Machine-learning estimates, not calculations

Calculations on R-3m KBiS2(10-14) on P4mm BaTiO3(210) with ML-estimated r2SCAN+rVV10 yield an interface separation energy of 1.09 J m⁻².
With ML-estimated r2SCAN+rVV10, we obtain for a TiTc(111)/NbSb2(10-1) junction an interface separation energy of 3.51 J m⁻².
With ML-estimated r2SCAN+rVV10, we obtain for a Ta5Si3(110)/Ta5Ge3(110) junction an interface separation energy of 6.05 J m⁻².
With ML-estimated r2SCAN+rVV10, we obtain for a Pd7Se4(010)/Ir2P(111) junction an interface separation energy of 2.66 J m⁻².
With ML-estimated r2SCAN+rVV10, we obtain for Pnma Cr3C(010) on Pm-3m TiIr3(100) an interface separation energy of 6.53 J m⁻².
Calculations on a Pd(100)/Ti2O3(11-20) junction with ML-estimated r2SCAN+rVV10 yield an interface separation energy of 2.45 J m⁻².
With ML-estimated r2SCAN+rVV10, we obtain for a Na2O(110)/TiPtSn(110) junction an interface separation energy of 1.65 J m⁻².
With ML-estimated r2SCAN+rVV10, we obtain for a NbSi2(10-11)/ZrGe(001) junction an interface separation energy of 2.68 J m⁻².